Sr2CaRh2 (Immm)
functional: ML-r2SCAN meta-GGA
formation enthalpy: -0.2 eV per atom

MgIn on Si(110)
functional: ML-r2SCAN with HSE06 band edges
remark: this method failed a lab check
Ec − EF at the interface: 0.6 eV